Machine-learning estimates, not calculations

Within ML-estimated r2SCAN, vacancy-mediated indium diffusion in SiC [F-43m] (3C, on Si's site, paired with a vacancy of Si, charge -1) is found to have a hopping barrier for long-range diffusion of 4.86 eV.